amorphous 61.3Al2O3-27.4SiO2-11.3SrO (mol%) by an ML model of a learned potential → density 2.9 g/cm³
a-Sb14Se86 by an ML model of a learned potential → density 4.5 g/cm³
amorphous Si11Sb8Te64Se17 by an ML model of a learned potential → density 5.1 g/cm³
a-Si0.58Al0.28Sr0.14O0.86N0.573 by an ML model of a learned potential → density 3.1 g/cm³
a-Mg0.59Si0.41O1.307N0.069 by an ML model of a learned potential → density 2.7 g/cm³
amorphous 54SrO-29SiO2-17MgO (mol%) by an ML model of a learned potential → density 3.8 g/cm³
a-Si0.6Sc0.25Ta0.15O1.3N0.433 by an ML model of a learned potential → density 3.7 g/cm³
amorphous Si74La26 oxynitride with 18% N by an ML model of a learned potential → density 3.6 g/cm³